PtRhTe6 [R-3]; ML-DFT (r2SCAN); phonon-limited resistivity at 300 K: 53 μΩ cm
2L-AlCoTe3; ML-r²SCAN+rVV10 (remark: this method failed a lab check); work of separation: 0.307 J/m²
copper(II) metavanadate [C2/m], (201) slab; ML-r²SCAN+U+rVV10; ionization energy: 8.27 eV
lithium magnesium hydride LiMgH3 [P21/c], (001) slab, from the bulk band edges; ML-hybrid DFT (HSE06); ionization energy: 6.12 eV